Neural-network predictions for possibly hypothetical materials (not calculations).

compound & space group & functional & result \\
\hline
MgSi$_2$Se$_5$ & Cmcm & ML-r2SCAN+rVV10 and r2SCAN & total infrared intensity 2276 km/mol \\
Sc$_2$Pd$_4$GaSn & P4mm & ML-r2SCAN & bulk over shear modulus 4.0 \\